Estimates, from a fitted model

For each compound: ML-estimated static relative permittivity; ML-estimated bandgap [eV]
Sn4CdN3F9 11.2 3.38
Ba2Zn0.92Ni0.08Ge2O7 8.8 4.40
NdKMo2Se8 (space group C2/m) 13.1 1.29
Y6CrAgSe11 14.4 1.34
Na3TmO3 10.4 4.65
Ba3YTa3O12 30.4 4.26
Ba6Zn3Si7O23 8.6 6.39
Ga7Se10 10.5 2.16
LaBiO3 36.0 2.70
K5TlO4 9.2 2.22
InLa2GaO6 22.4 4.22
SrBaGe 26.9 0.72
SmZrNbO6 28.4 4.04
Li2Al4Ge3O13 6.8 6.38
SrICl 8.8 5.86
Zr0.3Hf0.7Br3.1 8.1 0.94